Estimates, from a fitted model

For each compound: ML-estimated bandgap [electron-volts]; ML-estimated Debye temperature θ_D [kelvin]; ML-estimated mean atomic volume [Å³]
GdNiMo1.3W0.7O8 = 2.6, 374, 12.15
orthorhombic CoScCuS₃ [#63] = 1.0, 326, 17.07
Sr₂Si₀.₂Ir₀.₈O₄ = 0.58, 355, 13.82
AlCu₃Pb₄O₁₂ = 1.2, 342, 11.89
LiIn(GeSe₃)₂ = 2.2, 204, 25.8
Be₄Ge₃SnP₈ = 1.7, 508, 18.03
Be₁.₃Cd₀.₇SnSe₄ = 2.0, 230, 24.2
Hg₁.₀₀₇Bi₀.₀₀₀₅Sb₀.₀₄₈₅Te₀.₉₄₅ = 0.42, 133, 32.5
InAgHg₂S₄ = 1.1, 170, 24.7
Tb₁.₁MnAg₀.₉O₄ = 1.6, 367, 12.46
ScK(PSe₃)₂ = 1.9, 168, 27.6
tetragonal Tl₀.₆Ag₀.₄S [#140] = 1.2, 154, 24.0
NbZrGaO6 = 4.1, 565, 11.17
HgLi₂GeSe₄ = 1.7, 203, 24.2
Ga1.65Cu0.4Se2.6 = 1.8, 256, 23.5
BaCl0.8F1.2 = 8.1, 257, 22.6
Ce₀.₀₂Nd₀.₉₈MnO₃ = 1.2, 437, 11.90
K₄RbBO₄ = 3.8, 276, 18.52
Cu3C0.75N0.25 = 1.2, 332, 11.72
Ag₀.₁₃Na₀.₈₇SbSe₂ = 1.4, 185, 26.7
LiCaTi2O6·H2O [P1] = 3.7, 528, 10.20
EuSeF = 1.7, 251, 19.62
KAg₂.₉₇Cu₀.₀₃Se₂ = 1.0, 162, 24.1
Nd(AgTe)3 = 0.70, 163, 27.3